Estimated by a model fitted to DFT

Crystal & Space group & System & Method & Rate-limiting migration barrier [eV] \\
\hline
HfO2 & P21/c & Si_i with charge 0, monoclinic & ML-r2SCAN & 2.24 \\